Learned estimates of DFT results for materials that may not exist (not simulated directly).

Calculations on bilayer SnI2 with ML-r2SCAN+rVV10 (remark: this method failed a lab check) yield an interfacial work of separation of 0.186 J/m^2.